Properties predicted by machine learning for materials that may not exist:

## HgCu2Lu2Ge3Se9 (Pmn21)
ML-r2SCAN results
remark: without LO-TO splitting
highest-frequency Γ mode without LO–TO splitting: 259 cm⁻¹

## ZnSnP2 (P-42c)
ML-r²SCAN+rVV10 results
remark: without LO-TO splitting
highest-frequency Γ mode without LO–TO splitting: 359 cm⁻¹

## ScTaO4 (scandium tantalate) (C2/c)
ML-r2SCAN results
remark: without LO-TO splitting
highest-frequency Γ mode without LO–TO splitting: 814 cm⁻¹

## YSb3Se6 (P4/nmm)
ML-r²SCAN+rVV10 results
remark: without LO-TO splitting
highest-frequency Γ mode without LO–TO splitting: 224 cm⁻¹

## LiSnVO4 (Imma)
ML-r²SCAN+U results
remark: without LO-TO splitting
highest-frequency Γ mode without LO–TO splitting: 680 cm⁻¹

## Ta4Ti3V2C5 (tantalum titanium vanadium carbide) (R3m)
ML-r2SCAN results
remark: without LO-TO splitting
highest-frequency Γ mode without LO–TO splitting: 718 cm⁻¹

## Hg3HfSe2Cl6 (P21/c)
ML-r²SCAN+rVV10 results
remark: without LO-TO splitting
highest-frequency Γ mode without LO–TO splitting: 317 cm⁻¹

## CaPd3P (calcium palladium phosphide) (P4/nmm)
ML-r2SCAN results
remark: without LO-TO splitting
highest-frequency Γ mode without LO–TO splitting: 408 cm⁻¹

## GdBiF6 (gadolinium bismuth fluoride) (Amm2)
ML-r2SCAN results
remark: without LO-TO splitting
highest-frequency Γ mode without LO–TO splitting: 458 cm⁻¹

## MnSc2O4 (Fd-3m)
ML-r²SCAN+U results
remark: without LO-TO splitting
highest-frequency Γ mode without LO–TO splitting: 627 cm⁻¹

## SrAl2O4 (P63)
ML-r2SCAN results
remark: without LO-TO splitting
highest-frequency Γ mode without LO–TO splitting: 936 cm⁻¹

## LaAl3Te6 (lanthanum aluminum telluride) (P21/m)
ML-r²SCAN+rVV10 results
remark: without LO-TO splitting
highest-frequency Γ mode without LO–TO splitting: 333 cm⁻¹

## Cd2La18Ca4Sr3O36 (P-6)
ML-PBE0 results
remark: without LO-TO splitting
highest-frequency Γ mode without LO–TO splitting: 583 cm⁻¹

## BaLa6Ti3Hg2O18 (Pccm)
ML-r2SCAN results
remark: without LO-TO splitting
highest-frequency Γ mode without LO–TO splitting: 769 cm⁻¹

## ScNi3B2 (Imma)
ML-r2SCAN results
remark: without LO-TO splitting
highest-frequency Γ mode without LO–TO splitting: 691 cm⁻¹

## Mn2Te3S (Cm)
ML-r²SCAN+rVV10 results
remark: without LO-TO splitting
highest-frequency Γ mode without LO–TO splitting: 289 cm⁻¹

## Be2In6HgS12 (R-3m)
ML-r²SCAN+rVV10 results
remark: without LO-TO splitting
highest-frequency Γ mode without LO–TO splitting: 551 cm⁻¹

## CaAc3O8 (calcium actinium oxide) (C2/m)
ML-PBEsol+U results
remark: without LO-TO splitting
highest-frequency Γ mode without LO–TO splitting: 882 cm⁻¹

## Au2GeO3 (P212121)
ML-r2SCAN results
remark: without LO-TO splitting
highest-frequency Γ mode without LO–TO splitting: 821 cm⁻¹

## Sr-Sc-Pd compound SrSc2Pd9 (R-3m)
ML-r2SCAN results
remark: without LO-TO splitting
highest-frequency Γ mode without LO–TO splitting: 252 cm⁻¹

## Mg2NbN3 (magnesium niobium nitride) (Cmc21)
ML-r2SCAN results
remark: without LO-TO splitting
highest-frequency Γ mode without LO–TO splitting: 836 cm⁻¹

## Rb2Se (rubidium selenide) (Pnma)
ML-r²SCAN+rVV10 results
remark: without LO-TO splitting
highest-frequency Γ mode without LO–TO splitting: 129 cm⁻¹

## Mg2SbMoO6 (P21)
ML-r²SCAN+U results
remark: without LO-TO splitting
highest-frequency Γ mode without LO–TO splitting: 727 cm⁻¹

## SiAsSb3 (P21/m)
ML-r²SCAN+rVV10 results
remark: without LO-TO splitting
highest-frequency Γ mode without LO–TO splitting: 382 cm⁻¹